Surrogate-model predictions

- 4H-SiC, 1NN complex of substitutional Sb on the Si site with Ni substituting for C: ML-predicted HSE06 (remark: shallow levels aren't counted) ε(+3/+2) − E_V 0.05 eV
- α-Al2O3 (space group R-3c), single Li interstitial directly beside S occupying one O site: ML-HSE06 (remark: shallow levels aren't counted) transition level above valence band (+5/+3) 0.21 eV
- SiGe, ordered as zinc blende (the real alloy is random), F on Ge's site next to Li on Ge's site: ML-estimated HSE06 (remark: shallow levels aren't counted) ε(+1/0) referenced to the valence band edge 0.53 eV
- quartz-type GeO2, complex of carbon in place of one germanium atom and interstitial sodium: surrogate HSE06 (remark: shallow levels aren't counted) transition level for 0/-1 relative to the VBM 4.52 eV
- wurtzite ZnO (space group P63mc), N_O-Te_O pair: estimated HSE06 (remark: shallow levels aren't counted) location of ε(0/-1) above the valence band edge 1.69 eV
- diamond cubic Si (space group Fd-3m), nearest-neighbor pair of a Mn interstitial and a Cl_i interstitial: ML-HSE06 (remark: shallow levels aren't counted) thermodynamic charge transition level (+2/+1) from the valence band 0.51 eV
- BN (space group F-43m), nearest-neighbour configuration of Cl occupying one N site and Sr on the B sublattice: ML-estimated HSE06 (remark: shallow levels aren't counted) energy of the +1/0 transition above the valence band top 5.37 eV
- beta-Ga2O3 (space group C2/m), nearest-neighbour pair of Mo on the Ga sublattice and Mg on the Ga sublattice: estimated HSE06 (remark: shallow levels aren't counted) position of the +2/+1 level above the VBM 1.73 eV
- diamond (carbon), vanadium in an interstitial position next to iron in an interstitial position: ML-predicted HSE06 hybrid DFT (remark: shallow levels aren't counted) E(+2/+1) - E_VBM 1.67 eV
- α-quartz SiO2 (space group P3221), Lu_Si substitutional defect and the C_Si substitutional defect side by side: estimated HSE06 (remark: shallow levels aren't counted) thermodynamic 0/-1 level above the valence band 2.32 eV
- monoclinic ZrO2 (space group P21/c), Zr vacancy beside a Ga_Zr substitution: ML-predicted HSE06 (remark: shallow levels aren't counted) transition level above valence band (+1/0) 0.7 eV
- tetragonal SrTiO3 (space group I4/mcm), Fe_Sr-C_i complex: ML-HSE06 (remark: shallow levels aren't counted) thermodynamic charge transition level (+4/+2) from the valence band 1.98 eV
- wurtzite BeO, F on O's site next to interstitial Li: surrogate HSE06 (remark: shallow levels aren't counted) thermodynamic charge transition level (+2/0) from the valence band 6.33 eV
- zinc-blende GaP, interstitial N directly beside a single Ge atom replacing Ga: surrogate HSE06 (remark: shallow levels aren't counted) ε(+1/0) − E_V 0.49 eV
- Hf0.5Zr0.5O2 in hafnia's polar orthorhombic form, with Hf and Zr in alternate (001) planes, complex of a single Cr interstitial and Al substituting for Zr at nearest-neighbour separation: surrogate HSE06 (remark: shallow levels aren't counted) transition level above valence band (+5/+3) 0.77 eV
- 2H-WSe2 (space group P63/mmc), La replacing a W atom next to a Ni_i interstitial: surrogate HSE06 (remark: shallow levels aren't counted) energy of the +1/0 transition above the valence band top 0.22 eV